# Values estimated by a neural network for known or invented materials (not calculations)

Q: What does ML-r²SCAN+U give for SrB2(P2O7)2 (P1)?
A: The mean electron effective mass is 0.57 electron masses.

Task: estimate the ML-r2SCAN meta-GGA result for monoclinic B₂Ca₅Ge₁₁Li₄O₃₂ (Cm) (temperature: 300).
Answer: mean lattice thermal conductivity with one isotope of each element at 300 K by the Boltzmann equation in r2SCAN 3.6 W/(m K)

Task: estimate the ML model of the study of adsorption in HSE06 (starting from r²SCAN's structures) result for the (100) surface of Sc6Ge2P3Se (C2/m).
Answer: adsorption energy of H by HSE06 -0.32 eV

Task: estimate the ML-r²SCAN with HSE06 band edges result for PdSi on 4H-SiC(0001) (remark: this method failed a lab check).
Answer: electron barrier 1.65 eV

Q: What does ML-r2SCAN meta-GGA give for the (001) face of tetragonal AlFe₂Ir₂ (P4/nmm)?
A: The surface energy is 2.33 J/m².

Task: estimate the ML-r2SCAN meta-GGA result for a dilute Ag solute in Ti (P63/mmc).
Answer: heat of solution from its element 0.43 eV

Task: estimate the ML-r2SCAN meta-GGA result for the (112) surface of CuAg4Au5 (P4/mmm).
Answer: surface energy 0.99 J/m²

Task: estimate the ML-HSE06 hybrid DFT result for rhombohedral B₆Ca₆GeO₁₈Sn (R3̄).
Answer: estimated band gap 4.66 eV